Machine-learning estimates, not calculations

estimated r2SCAN+rVV10 run on CoSi2(110) on B6P(10-11) (remark: this method failed a lab check: work of separation) finished: work of separation = 3.77 J m-2
estimated r2SCAN+rVV10 run on C2/c ZnSiO3(100) on P63/mmc K3Bi(0001) finished: work of separation = 1.49 J m-2
estimated r2SCAN+rVV10 run on Pd3S(110) on Hf5Ge3(10-10) finished: work of separation = 4.25 J m-2
estimated r2SCAN+rVV10 run on V3B4(001) on BAs(110) (remark: this method failed a lab check: work of separation) finished: work of separation = 2.95 J m-2
estimated r2SCAN+rVV10 run on PtSi(101) on Li2S(111) (remark: this method failed a lab check: work of separation) finished: work of separation = 0.81 J m-2
estimated r2SCAN+rVV10 run on FeAl6(100) on t-ZrO2(100) (remark: this method failed a lab check: work of separation) finished: work of separation = 1.96 J m-2
estimated r2SCAN+rVV10 run on Cu3AsS4(010) on V2O5(001) finished: work of separation = 0.57 J m-2
estimated r2SCAN+rVV10 run on TiAl(101) on PtSi(111) (MnP structure) (remark: this method has passed no lab check, and failed one on pairs that react) finished: work of separation = 3.18 J m-2
estimated r2SCAN+rVV10 run on PtSe2(0001) on BaAg5(0001) finished: work of separation = 1.03 J m-2
estimated r2SCAN+rVV10 run on Ir3Ge7(110) on Cu2CdSiTe4(110) (remark: this method failed a lab check: work of separation) finished: work of separation = 1.29 J m-2
estimated r2SCAN+rVV10 run on V2AlC(0001) on MgMoN2(0001) (remark: this method failed a lab check: work of separation) finished: work of separation = 2.48 J m-2
estimated r2SCAN+rVV10 run on Fe3Si(111) on RuB2(100) finished: work of separation = 4.15 J m-2